Rough figures, taken from calculations and perturbed at random.

The predicted migration energy in the (0 0 1) plane for Br migration by the interstitial mechanism in WSe2 (P63/mmc, bulk 2H, charge +1), using approximate DFT (r2SCAN), is 0.1 eV.
The predicted valence-band edge of In₀.₅Al₀.₀₆₂₅Ga₀.₄₃₇₅As₀.₈₇₅Sb₀.₁₂₅ above that of In₀.₇₅Al₀.₂₅P₀.₉₃₇₅Sb₀.₀₆₂₅ for the In₀.₅Al₀.₀₆₂₅Ga₀.₄₃₇₅As₀.₈₇₅Sb₀.₁₂₅/In₀.₇₅Al₀.₂₅P₀.₉₃₇₅Sb₀.₀₆₂₅ heterojunction on InP(001), using approximate HSE06+SOC, is about 0.30 eV.
Going by approximate r2SCAN+rVV10, the work per unit area to separate the interface into two free surfaces for IrO₂(110) (P4₂/mnm) grown on Ag₂BaSnS₄(001) (I222) (remark: this method failed a lab check: work of separation) should be 1.52 J m⁻².
In the case of Si on As's site next to a vacancy of As in zinc-blende GaAs (F-43m), the (0/2−) charge transition level below the CBM from approximate hybrid DFT (HSE06) is about 1.0 eV.
Approximate DFT (r2SCAN) predicts the dopant segregation energy (interface minus Si bulk) for Zn_Si at the GaP/Si(001) heterointerface (sheet concentration of 1.69×10¹⁴ atoms/cm²) to be -0.88 eV.
Method: approximate DFT (r2SCAN); property: relative energy of the most stable configuration found at 4.37 Å separation (q = -1, closest pair set to zero); structure: a pair made of a boron-for-aluminum substitution and a carbon-for-nitrogen substitution in aluminum nitride AlN; value: about 0.43 eV.
Here the binding energy of the complex for n-type limit, E_F = E_c (positive = bound) for a pair made of a chlorine-for-oxygen substitution and a sodium-for-copper substitution in cuprite (Cu₂O) (remark: Cl_O–Na_Cu(-1) has rearranged away from the named sites; the host may rearrange around Cl_O(-1)) is given by approximate hybrid DFT (HSE06) as 0.10 eV.
Our approximate DFT (r2SCAN) estimate of the binding energy of the complex for V_Ga (q = -3) + V_O (q = +2) ⇌ (V_Ga–V_O) (q = -1) (positive = bound) for a vacancy of Ga next to a vacancy of O in β-Ga2O3 (C2/m) (remark: v_Ga–v_O can rearrange into a lower defect; v_Ga can rearrange into a lower defect) is about 3.40 eV.
The table lists the approximate r2SCAN+rVV10 work per unit area to separate the interface into two free surfaces for MgGeP₂(001) (I4̄2d) grown on CrN(100) (Fm3̄m) as 1.60 J m⁻².
Our approximate DFT (r2SCAN) estimate of the W_sep (unrelaxed) for largely disordered AlTl on amorphous HfO2 with 4.5 O/nm² between them (remark: a learned potential made the glass) is about 2.78 J m⁻².
Note on boron interstitial migration in wurtzite BeO (P6₃mc, q = +3) (remark: r2SCAN's barrier changed by +0.32 eV from the smaller supercell to the larger, so it may not be converged in the cell's size): energy barrier for three-dimensional migration with approximate hybrid DFT (HSE06) is about 2.1 eV.
The approximate DFT (r2SCAN) data give the max. E_TS over solute jumps for V_Co-mediated Ta_Co diffusion in hcp Co (P6₃/mmc) as 0.17 eV.
Within approximate r2SCAN+rVV10 with HSE06 band edges, the n-type Schottky barrier height for a Mg(0001)/Sr-terminated SrHfO₃(101) stack comes to about 1.90 eV.
At the approximate hybrid DFT (HSE06) level, the binding energy of the complex for Na_Ca (q = 0) + Hᵢ (q = +1) ⇌ (Na_Ca–Hᵢ) (q = +1) (positive = bound) for a pair made of a sodium-for-calcium substitution and interstitial hydrogen in calcium fluoride CaF₂ (Fm3̄m) is about 0.7 eV.
The approximate DFT (r2SCAN) value of the binding energy of the complex for O_As (q = -1) + Se_As (q = +1) ⇌ (O_As–Se_As) (q = 0) (positive = bound) for O on As's site next to Se on As's site in zinc-blende GaAs (F-43m) (remark: the host may rearrange around O_As–Se_As(0); the host may rearrange around O_As(-1)) is 0.59 eV.
Entry for monolayer WTeSe stacked on monolayer ZrSe₂: approximate r2SCAN+rVV10 with HSE06 band edges conduction-band edge of WTeSe above that of ZrSe₂ = about 1.24 eV.
The W_sep (unrelaxed) for Cd₃Lu in contact with HfO₂ (remark: a learned potential made the glass), according to approximate DFT (r2SCAN), is 2.36 J m⁻².
Here the binding energy of the complex for E_F = E_v + E_g/2 (positive = bound) for a pair made of a fluorine-for-oxygen substitution and a fluorine-for-oxygen substitution in rutile GeO₂ is given by approximate hybrid DFT (HSE06) as 0.08 eV.
